formula  space group  functional  result
Co2CdGeTe4  P4_2/mmc  ML-r2SCAN+rVV10  mean linear thermal expansion at 300 K 9.3 ppm/K
Ti3C2Cl2/ML SnSe2  -  ML-r2SCAN+rVV10  unrelaxed work of separation 0.23 J/m²